Machine-learning estimates, not calculations

We ran ML-predicted HSE06 on the complex formed by Te incorporated on the Si sublattice and vanadium incorporated on the Si sublattice in 4H-carborundum and found that its binding energy (positive = bound) for Te_Si^{2+} + vanadium_Si^{0} -> (Te_Si-vanadium_Si)^{2+} is 0.23 eV.
When Y substituting for Hf beside a S atom occupying an O site in polar orthorhombic HfO2 is calculated with ML-predicted HSE06 (remark: shallow levels aren't counted), the transition level above valence band (+1/-1) is 2.22 eV.